Compound, Symmetry, Method, Magnetic moment [μB per atom]
Ca₃S₂Se, "P3̄m1, No. 164", ML-rev-vdW-DF2, 0.000
Pd₃Ru₃V₂, "Pmmm, No. 47", ML-r2SCAN meta-GGA, 0.001
CsScO2, Fmmm, ML-r2SCAN meta-GGA, 0.000
LiScTe₂, "I4̄2d, No. 122", ML-HSEsol, 0.000